Calculated results with some random noise added

[approximate HSE06] o-HfO2 (Pca21), nearest-neighbor pair of silicon replacing a hafnium atom and a Si_Hf substitution: binding energy (positive if they attract) (Si_Hf(-1) + Si_Hf(-1) → Si_Hf–Si_Hf(-2)) = 1.89 eV
[approximate HSE06] wurtzite GaN (P63mc), extra, interstitial F atom beside substitutional Si on the Ga sublattice (remark: F_i can rearrange into a lower defect): complex binding energy with E_F at mid-gap = 0.21 eV